# Predictions of a model fitted to DFT for materials that may not exist

According to ML-r2SCAN+U+rVV10, the (-111) surface of VO[ScO2F(OH)] in P-1 has a surface energy per unit area of 0.63 J m-2. According to ML-r2SCAN with HSE06 band edges, the F(O) defect in hexagonal Mg2O8Ti3 in P63mc, no. 186 (remark: further charges may be stable) has a (+/0) defect level above the top of the valence band of 3.69 eV. According to ML-r2SCAN+rVV10 with HSE06 band edges, bixbyite gadolinium oxide (110) deposited on hexagonal molybdenum disulfide (0001) (remark: 4f levels left out) has a valence band offset Ev(Gd2O3) − Ev(MoS2) of -0.41 eV. According to ML-r2SCAN+rVV10, the zinc oxide (10−10)–ruthenium aluminide (110) interface (remark: this method failed a lab check) has an ideal work of separation of 1.92 J m-2. According to ML-r2SCAN with hybrid band edges, an amorphous In0.7Sn0.3O1.65/4H-SiC gate stack (remark: a learned potential made the glass; this method failed a lab check) has a conduction-band offset ΔEc (barrier for electrons) of -1.85 eV. At the ML-r2SCAN level, the germanium(110)/LaOs2 interface shows an interfacial energy σ of -1.04 J m-2. According to ML-r2SCAN+rVV10 with HSE06 band edges, trigonal neodymium oxyselenide (0001) deposited on tetragonal zinc phosphide (100) (remark: 4f levels left out) has a valence band offset Ev(Nd2O2Se) − Ev(Zn3P2) of -1.26 eV. According to ML-HSE06 + SOC, Al0.4375Ga0.5625As0.4375Sb0.5625/Hg0.375Mg0.625S0.8125Te0.1875 on GaAs(001) (remark: this method failed a lab check) has a valence band offset Ev(Al0.4375Ga0.5625As0.4375Sb0.5625) − Ev(Hg0.375Mg0.625S0.8125Te0.1875) of 1.36 eV. According to ML-HSE06 + SOC, In0.3125Al0.3125Ga0.375As0.25Sb0.75/Al0.625Ga0.375As0.125Sb0.875 grown on AlSb(001) (remark: this method failed a lab check) has a conduction band offset Ec(Al0.625Ga0.375As0.125Sb0.875) − Ec(In0.3125Al0.3125Ga0.375As0.25Sb0.75) of 0.48 eV. According to ML-r2SCAN+rVV10, Rb4Ca2Cd2Sb3As in P-1 has an estimated band gap Eg of 1.08 eV. According to ML-r2SCAN, the cubic NTa3Zn3 (100) surface in Fd-3m, no. 227 has a r²SCAN adsorption energy of H of -1.24 eV. At the ML-r2SCAN level, hexagonal Al3Ga3N8Sc2 in P63mc, no. 186 shows a rigidity modulus of 106 GPa. At the ML-r2SCAN with HSE06 band edges level, C on Cl's site in Rb2TcCl5F in I4mm (in the growth that favours it most) (remark: further charges may be stable) shows a formation energy with the Fermi level at midgap of 4.06 eV. At the ML-r2SCAN level, monoclinic Au2BiSi3 in C2/m, no. 12 shows a rigidity modulus of 26.4 GPa. According to ML-r2SCAN+rVV10, the (112) surface of La4BiAs3 in Pmmm has a work function of 3.58 eV. According to ML-r2SCAN+rVV10, two-layer W2Se3 (remark: this method failed a lab check) has a W_sep of 0.359 J m-2. At the ML-r2SCAN+U level, the orthorhombic O4TaTl (110) surface in Cmcm, no. 63 (from the bulk band edges) shows an ionisation energy of 7.88 eV. According to ML-r2SCAN+U, orthorhombic NiO11SiV4Y2 in C222, no. 21 (remark: without LO-TO splitting) has a top zone-centre optical mode of 835 cm⁻¹. According to ML-DD-RSH-CAM, the V(La) defect in monoclinic GeLa2O9Ti2 in C2/m, no. 12 (remark: further charges may be stable) has a (0/-) defect level above the top of the valence band of 2.26 eV. At the ML-r2SCAN level, the neutral V(N) defect in orthorhombic AlC4NSi4 in Pmc21, no. 26 (under nitrogen-rich conditions) shows a formation enthalpy of 5.47 eV. According to ML-r2SCAN, Cs2Te5 in Cmcm (at 300 K) has a kL (no isotope scattering) of 0.45 W/m-K. According to ML-r2SCAN, amorphous Fe50Si30P13B7 (remark: a learned potential made the glass) has a mass per unit volume of 5.97 g/cm^3. At the ML-r2SCAN level, LaZn in Pm-3m shows an E_f of -0.31 eV atom⁻¹. According to ML-r2SCAN with HSE06 band edges, Zn on Ga's site in CuZn2GaS4 in I-42m (remark: further charges may be stable) has a (0/-) defect level above the top of the valence band of 0.34 eV.